Q: What does ML-r²SCAN give for non-crystalline SiN0.429 (2.618 g/cc) (remark: a learned potential made the glass)?
A: The static k value is 14.7.

Q: What does ML-r²SCAN give for a Ta5B6/6H-SiC(0001) stack?
A: The interfacial energy is 2.39 J m⁻².